Estimated by a model fitted to DFT

1. monoclinic ZrO2 [P21/c], W on Zr's site next to interstitial K: ML-predicted HSE06 hybrid DFT binding energy E_b (W_Zr^•• + K_i^• -> (W_Zr-K_i)^•••, > 0 is attractive) -0.11 eV
2. AlN (aluminum nitride), Nb-Hf pair (Nb_Al–Hf_Al): estimated HSE06 hybrid DFT (remark: shallow levels aren't counted) double donor level (2+/+) above E_v 3.08 eV
3. HfO2 (hafnia) [Pca21, #29], W-Na pair (W_Hf–Na_Hf): estimated HSE06 hybrid DFT (remark: shallow levels aren't counted) triple acceptor level (2-/3-) above E_v 4.12 eV
4. GaP (gallium phosphide), Mg-Cl pair (Mg_Ga–Cl_P): ML-predicted HSE06 hybrid DFT (remark: shallow levels aren't counted) acceptor level (0/-) above E_v 1.92 eV
5. 2H-tungsten diselenide [P63/mmc, #194], vacancy-Si pair (V_Se–Si_W): ML-predicted HSE06 hybrid DFT binding energy E_b (Si_W^× + V_Se^× -> (Si_W-V_Se)^×, > 0 is attractive) 0.34 eV
6. Si (silicon), Co-Te pair (Co_i–Te_Si): surrogate HSE06 hybrid DFT (remark: shallow levels aren't counted) donor level (+/0) above E_v 1.1 eV
7. rock salt titanium carbide [Fm-3m, #225], V_C-mediated S_C diffusion: ML-r2SCAN meta-GGA migration barrier 4.16 eV
8. rhombohedral perovskite LAO, Mn-Mg pair (Mn_i–Mg_Al): ML-predicted HSE06 hybrid DFT (remark: shallow levels aren't counted) double donor level (2+/+) above E_v 1.96 eV
9. wurtzite GaN [P63mc], F on N's site next to interstitial Fe: surrogate HSE06 hybrid DFT binding energy E_b (F_N^× + Fe_i^• -> (F_N-Fe_i)^•, > 0 is attractive) 0.77 eV
10. diamond (carbon), Ni-Si pair (Ni_i–Si_C): surrogate HSE06 hybrid DFT binding energy E_b (neutral defects, > 0 is attractive) 0.25 eV
11. InGaZnO4 (IGZO) [P2/m, #10], Nb-La pair (Nb_Zn–La_Zn), alloy in an ordered configuration: ML-HSE06 hybrid DFT binding energy E_b (p-type limit, E_F = E_v, > 0 is attractive) -0.65 eV
12. 4H-SiC [P63mc], B on C's site next to interstitial Na: ML-HSE06 hybrid DFT (remark: shallow levels aren't counted) donor level (+/0) above E_v 0.21 eV
13. β-gallium(III) oxide, O-C pair (O_i–C_Ga): ML-estimated HSE06 hybrid DFT binding energy E_b (Fermi level at the host's own trapped hole's level, > 0 is attractive) 0.99 eV
14. tetragonal tin monoxide [P4/nmm, #129], V_O-mediated I_O diffusion, triply positive: ML-HSE06 hybrid DFT migration barrier 2.12 eV
15. rutile titanium dioxide [P42/mnm, #136], Co-Al pair (Co_i–Al_Ti): ML-HSE06 hybrid DFT binding energy E_b (Al_Ti^× + Co_i^••• -> (Al_Ti-Co_i)^•••, > 0 is attractive) 0.51 eV
16. rutile SnO2 [P42/mnm], Hf on Sn's site next to interstitial Co: surrogate HSE06 hybrid DFT binding energy E_b (p-type limit, E_F = E_v, > 0 is attractive) 0.19 eV
17. CdTe (cadmium telluride), Li-C pair (Li_i–C_Te): ML-predicted HSE06 hybrid DFT (remark: shallow levels aren't counted) transition level (+/-) above E_v 0.2 eV
18. β-silicon nitride, Fe-C pair (Fe_i–C_N): ML-HSE06 hybrid DFT binding energy E_b (C_N^× + Fe_i^• -> (C_N-Fe_i)^•, > 0 is attractive) 1.37 eV
19. GaSb (gallium antimonide), N-Zn pair (N_i–Zn_Ga): ML-HSE06 hybrid DFT binding energy E_b (neutral defects, > 0 is attractive) 0.81 eV
20. Si2N2O [Cmc21], Hf on Si's site next to O on N's site: ML-estimated HSE06 hybrid DFT (remark: shallow levels aren't counted) transition level (+/-) above E_v 4.24 eV
21. alpha-quartz silica [P3221, #154], Mg-Be pair (Mg_Si–Be_Si): ML-predicted HSE06 hybrid DFT binding energy E_b (neutral defects, > 0 is attractive) 3 eV
22. Ge (germanium), Na-S pair (Na_i–S_Ge): ML-HSE06 hybrid DFT binding energy E_b (p-type limit, E_F = E_v, > 0 is attractive) -0.11 eV
23. bixbyite scandia [Ia-3, #206], diffusion of interstitial Pt, doubly positive: ML-predicted HSE06 hybrid DFT migration barrier 1.85 eV
24. cuprite (copper(I) oxide), Zn-Si pair (Zn_Cu–Si_Cu): ML-estimated HSE06 hybrid DFT (remark: shallow levels aren't counted) double donor level (2+/+) above E_v 0.94 eV
25. 2H-molybdenum disulphide [P63/mmc, #194], Zn-Be pair (Zn_Mo–Be_Mo): ML-HSE06 hybrid DFT (remark: shallow levels aren't counted) double acceptor level (-/2-) above E_v 0.6 eV
26. fluorite-type calcium fluoride [Fm-3m, #225], diffusion of interstitial B, singly positive: ML-HSE06 hybrid DFT migration barrier 1.01 eV
27. hexagonal lanthana, N-Mg pair (N_O–Mg_La): ML-predicted HSE06 hybrid DFT (remark: shallow levels aren't counted) transition level (4+/3+) below E_c 3.8 eV
28. ZnO (zinc oxide), Li-Cd pair (Li_Zn–Cd_Zn): ML-HSE06 hybrid DFT binding energy E_b (neutral defects, > 0 is attractive) 0.8 eV
29. ordered ferroelectric Hf0.5Zr0.5O2 [Pc, #7], diffusion of interstitial Cu, doubly positive: ML-r2SCAN meta-GGA migration barrier 1.71 eV
30. Al2O3 [R-3c], Mn migration by the interstitial mechanism, corundum, charge 0: ML-estimated r2SCAN meta-GGA migration barrier 2.33 eV
31. hexagonal germania, vacancy-Se pair (V_Ge–Se_O): surrogate HSE06 hybrid DFT binding energy E_b (E_F = E_v + E_g/2, > 0 is attractive) 5.09 eV
32. wurtzite beryllium oxide [P63mc, #186], V_Be-mediated C_Be diffusion, net charge 0: ML-estimated r2SCAN meta-GGA migration barrier 2.63 eV